Calculated results with some random noise added

wurtzite GaN (space group P63mc), nearest-neighbour pair of the Fe_Ga substitutional defect and one Ga atom in an interstitial position by approximate HSE06 (remark: Fe_Ga–Ga_i(+3) has rearranged away from the named sites; Fe_Ga–Ga_i(+2) has rearranged away from the named sites) -> +3/+2 charge-state transition energy above the VBM 0.26 eV
monoclinic ZrO2, extra, interstitial H atom beside a Nb_Zr substitution by approximate HSE06 -> +2/+1 thermodynamic level (from VBM) 3.94 eV
zircon, ZrSiO4, nearest-neighbour configuration of a single N atom replacing O and N occupying one O site by approximate HSE06 (remark: the host may rearrange around N_O–N_O(+3)) -> transition level for +3/+1 relative to the VBM 2.06 eV
bixbyite In2O3, V_O defect and a vacancy left by a missing O atom side by side by approximate HSE06 -> thermodynamic +4/+2 level above the valence band 1.43 eV